# Predictions of a model fitted to DFT

Calculations on HfPt<sub>3</sub>As<sub>4</sub> (hafnium platinum arsenide) (space group Pm-3m) with ML-DFT-r2SCAN yield a states at Fermi level with spin-orbit coupling of 0.434 per eV per atom.
Calculations on LaRbSeO (space group R3m) with ML-r²SCAN+rVV10 yield a vibrational free energy (200 K) of -0.1 meV/atom.
Calculations on Mg<sub>2</sub>MnZnB<sub>8</sub>Ir<sub>6</sub> (space group Pca2<sub>1</sub>) with ML-DFT-r2SCAN yield an absorption of a small sphere in water (400 to 700 nm) of 10.2 μm²/μm³.
Calculations on Fe<sub>5</sub>ScS<sub>8</sub> (iron scandium sulfide) (space group P3m1) with ML-DFT-r2SCAN yield a magnetisation of 0.023 T.